Surrogate-model predictions (not simulated directly).

Li2ScInO4 (P-3m1) by ML-r2SCAN shifted to the HSE06 gap -> double refraction for 589 nm light 0.077
Tl2SnNb6Cl18 (R-3) by ML-r2SCAN shifted to the HSE06 gap -> double refraction for 589 nm light 0.059
K6Sn2Se7 (C2/c) by ML-r2SCAN+rVV10 shifted to the HSE06 gap -> double refraction for 589 nm light 0.083
BaSr3Pt6S16 (Pbcm) by ML-r2SCAN+rVV10 shifted to the HSE06 gap -> double refraction for 589 nm light 0.28
Ca4Nb2Se9 (P63/m) by ML-r2SCAN shifted to the HSE06 gap -> double refraction for 589 nm light 0.44
AgGe3SbTe5 (R3m) by ML-r2SCAN+rVV10 shifted to the HSE06 gap -> double refraction for 589 nm light 0.96
Bi2FeNbO7 (Imma) by ML-r2SCAN+U shifted to the HSE06 gap -> double refraction for 589 nm light 0.079
NpO2(HSO4)2 (P2_1/c) by ML-r2SCAN shifted to the HSE06 gap -> double refraction for 589 nm light 0.060
Rb2AgErCl6 (Fm-3m) by ML-r2SCAN+rVV10 shifted to the HSE06 gap -> double refraction for 589 nm light 0.0036
RbNa2TlHg2S4 (C2/m) by ML-r2SCAN+rVV10 shifted to the HSE06 gap -> double refraction for 589 nm light 0.33
Sr4Ti3PuN8 (R-3m) by ML-r2SCAN shifted to the HSE06 gap -> double refraction for 589 nm light 0.52
Mg12Al3GaSb8P4 (P-1) by ML-r2SCAN+rVV10 shifted to the HSE06 gap -> double refraction for 589 nm light 0.36